Values estimated by a neural network for materials that may not exist:

Calculations on Y₂O₂(CN₂) (yttrium dioxymonocyanamide) (P6₃/mmc) (at 300 K) with ML-r2SCAN yield a tunnelling percent of conductivity of 4.0.

Calculations on Ru₂HfGe (P4/mmm) with ML-r2SCAN yield an interband ε2 (1 eV) of 18.3.